Compound	Symmetry	System	Theory	Remark	Result
La5RuPb3	P6_3/mcm	(11-20)-oriented surface	ML-r²SCAN	-	work function 3.56 eV
Ru(0001)/1L Sb2Te3	-	-	ML-r2SCAN+rVV10	-	rigid work of separation 1.99 J m-2
La4Te3N2	P-1	-	ML-r2SCAN and r2SCAN+rVV10	-	static dielectric constant κ 20.1
amorphous Na0.64Si0.36O1.04	-	-	ML-r2SCAN+rVV10	a learned potential made the glass	E-modulus 48.2 GPa
Ba3LaMn4H12	Im-3m	-	ML-r²SCAN	-	estimated E_g 0.00 eV
TaP2Se6	R3	-	ML-r2SCAN+rVV10	without LO-TO splitting	highest optical phonon frequency at Γ 497 cm^-1
amorphous Ba86Al14 oxide	-	-	ML-r2SCAN+rVV10	a learned potential made the glass	E-modulus 41.1 GPa
perovskite KMgH3(100) on cubic LiCl(100)	-	-	ML-r2SCAN+rVV10	this method failed a lab check	work of separation W_sep 0.36 J m-2
InAgO2	R-3m	-	ML-r²SCAN	without LO-TO splitting	highest optical phonon frequency at Γ 617 cm^-1
Al3Sc(111)/InTaO4(010) (wolframite type)	-	-	ML-r2SCAN+rVV10 with HSE06 band edges	-	φ_Bn 1.17 eV
Zn2Al2PN5	P2_1	-	ML-r2SCAN+rVV10	-	incompressibility 205 GPa
CdS/AlGaSb (Al fraction 0.0625) heterojunction, coherently strained to (001)-oriented MgS0.3125Se0.6875	-	-	ML-HSE06 + spin-orbit coupling	this method failed a lab check	VBO (first layer relative to the second layer) -2.16 eV
InPSb (Sb fraction 0.25)/Zn0.375Cd0.3125Mg0.3125Se heterojunction, coherently strained to (110)-oriented InP	-	-	ML-HSE06 + spin-orbit coupling	this method failed a lab check	CBO (second layer relative to the first layer) 0.19 eV
AlZrTaO6	Cmmm	-	ML-r²SCAN	-	incompressibility 234 GPa
GdSc3O6	C2/c	(001)-oriented surface	ML-r²SCAN	-	VBM depth below vacuum 5.80 eV
Mo3Ir/HfSiO4	-	-	ML-r²SCAN	a learned potential made the glass; this method failed a lab check	effective metal work function 4.27 eV
bilayer CaIn2S4	-	-	ML-r2SCAN+rVV10	this method failed a lab check	ideal work of separation 0.327 J m-2
amorphous Fe0.43Ge0.15B0.42	-	-	ML-r²SCAN	a learned potential made the glass	mass density ρ_m 6.58 g/cc
Ge5B3Se2N6Cl7	P3	-	ML-r2SCAN+rVV10	-	m_h* 2.51 m₀
amorphous Si0.35Y0.28P0.27Ba0.1O1.895	-	-	ML-r2SCAN+rVV10	a learned potential made the glass	E-modulus 65 GPa
TiVAl2	I4/mmm	-	ML-r²SCAN	-	formation energy per atom -0.37 eV/atom
ScMoN2	Pmmn	(001)-oriented surface	ML-BEEF-vdW, on RPBE's structures	-	BEEF-vdW hydrogen adsorption energy E_ads -0.28 eV
RuW7S16	Amm2	europium-on-tungsten substitution (Eu_W), at the chemical potential limit most favorable to the defect	ML-r2SCAN with HSE06 band edges	further charges may be stable	formation energy with the Fermi level at midgap 3.84 eV
ZrV2N3	P-1	-	ML-r²SCAN	-	average linear thermal expansivity at T = 300 K 6.9 ppm/°C